Within ML-r2SCAN with HSE06 band edges, the La4Rh3/AlN(10-10) interface (remark: this method failed a lab check) is found to have an electron barrier height of 2.63 eV. the zirconium gallium antimonide Zr6GaSb2 in P-62m was studied in ML-DFT-r2SCAN, where its B0 equals 117 GPa. Within ML-DFT-r2SCAN, Ag5Ga4Sn in C2/m is found to have an enthalpy of formation of 0.09 eV/atom. A-site-ordered perovskite EuCu3Mn4O12 was studied in ML-DFT-HSE06, where its predicted electronic band gap equals 0.00 eV. Within ML-r2SCAN+rVV10, the sodium copper tantalum sulfide Na2CuTaS4 in Fddd is found to have a valence-band hole effective mass of 2.26 m₀. Within ML-DFT-r2SCAN, Ba7CuNb16O48 in P1 is found to have a conduction-band effective mass of 11.4 m₀. Within ML-r2SCAN+rVV10 with HSE06 band edges, P63/mmc Er(0001) on P63/mmc MoS2(0001) (remark: this method failed a lab check; 4f levels left out) is found to have an electron barrier height of 0.55 eV. The (001) surface of Fe13Pt3 intermetallic in P2/m was studied in an ML model of the study of adsorption in HSE06+D4 (starting from r2SCAN's structures), where its E_ads(C) from HSE06+D4 equals 1.97 eV. The (100) surface of CaTe2 in Pa-3 was studied in ML-r2SCAN+rVV10, where its specific surface energy equals 0.42 J/m². melt-quenched amorphous Zr-W-O (cation ratio Zr:W = 85:15) was studied in ML-r2SCAN+rVV10 (remark: a learned potential made the glass), where its Young modulus equals 117 GPa. Within ML-DFT-r2SCAN, Sn3SiO8 in Immm is found to have an αV/3 at 300 K of 5.2 ×10⁻⁶ K⁻¹. Within ML-DFT-r2SCAN, the Rb3Y2(AsO4)3(101) surface in C2/c (from the bulk band edges) is found to have an E_vac − E_VBM of 6.21 eV. Within ML-r2SCAN+rVV10, melt-quenched amorphous Sb-P (31 at.% P, balance Sb) (remark: a learned potential made the glass) is found to have a per-atom formation energy of 0.16 eV/atom. Within ML-DFT-HSE06, the La_Ca defect in barium calcium oxide BaCaO2 in Pnma (remark: further charges may be stable) is found to have a (0/+1) donor level above the valence band of 4.23 eV. Within ML-DFT-r2SCAN, the (01-12) surface of strontium platinum phosphide SrPt4P6 in R-3 is found to have a specific surface energy of 1.36 J/m². The (010) surface of La2In3 intermetallic in Cmce was studied in an ML model of the study of adsorption in HSE06+D4 (starting from r2SCAN+rVV10's structures), where its E_ads(S) from HSE06+D4 equals -2.65 eV. Within ML-DFT-r2SCAN, melt-quenched amorphous hafnium magnesium aluminum scandium oxide (Hf0.35Mg0.32Al0.23Sc0.1O1.515) (remark: a learned potential made the glass) is found to have a zero-frequency dielectric constant of 14.4. the Pnnm CuSe2(101)/P212121 BaGeO3(001) interface was studied in ML-r2SCAN+rVV10 (remark: this method failed a lab check), where its interfacial work of separation equals 0.41 J/m². Within ML-DFT-r2SCAN, ruthenium containing dissolved iodine at 900 kelvin is found to have a free energy of solute segregation to grain boundaries of -1.40 eV. the In0.1875Al0.625Ga0.1875Sb/In0.6875Al0.3125As0.875Sb0.125 heterojunction grown on InP(001) was studied in ML-HSE06+SOC (remark: this method failed a lab check), where its valence band lineup (In0.1875Al0.625Ga0.1875Sb measured from In0.6875Al0.3125As0.875Sb0.125) equals 0.61 eV. Within ML-RPBE, the (110) surface of HfNb3Ga2 intermetallic in Fmm2 is found to have a H adsorption energy (RPBE) of -0.87 eV. Within ML-r2SCAN+rVV10, Sr2Bi2Sb2F21 in Cc is found to have a B0 of 32.1 GPa. Within ML-DFT-r2SCAN, an isolated Ge solute atom in iridium in Fm-3m is found to have a solution energy relative to the elemental solute of 0.46 eV. the ZrZn/O-terminated diamond(110) interface was studied in ML-r2SCAN with HSE06 band edges (remark: this method failed a lab check), where its electron barrier height equals 3.39 eV. Within ML-DFT-r2SCAN, TiTaSbO6 in P-1 is found to have a shear modulus of 70 GPa. Y3Si5 on AlGaSb2(001) was studied in ML-DFT-r2SCAN, where its interface energy E_int equals 0.27 J/m². Within ML-r2SCAN+rVV10, Ta3NbTlMo3O14 in Fd-3m is found to have a predicted electronic band gap of 0.00 eV. Within ML-DFT-r2SCAN, CoSrCuZn intermetallic in Amm2 is found to have an enthalpy of formation of 0.01 eV/atom. Within ML-r2SCAN+rVV10, BaGa2Te2S2 in Cccm (remark: without LO-TO splitting) is found to have an ω_max(Γ) of 357 cm-1. Within ML-DFT-HSE06, the sodium magnesium hafnium selenide Na2MgHfSe4 in P2/m is found to have a predicted electronic band gap of 1.62 eV. Within ML-DFT-HSE06, La on Ba's site in BaTi2O5 in Pnma (remark: further charges may be stable) is found to have a (0/+1) donor level above the valence band of 4.07 eV. the NaSbO3/Ba0.5Ca0.5TiO3 heterojunction grown on SrTiO3(001) was studied in an ML model of a dielectric-dependent hybrid+SOC (remark: this method failed a lab check), where its conduction band lineup (Ba0.5Ca0.5TiO3 measured from NaSbO3) equals 1.13 eV.